Neural-network predictions for materials that may not exist (not calculations)

Compound	Symmetry	Functional	R at λ = 550 nm [%]
La8Al27Fe26Co4Sn10	C2/m	ML-r²SCAN	51